These calculated values have been blurred a little, so none is exact

Crystal  Case  Functional  Remark  Transition level below conduction band (0/-2) [eV]
baddeleyite-type HfO2  Lu atom occupying a Hf site paired with Lu replacing a Hf atom  approximate HSE06  the host may rearrange around Lu_Hf–Lu_Hf(0)  4.08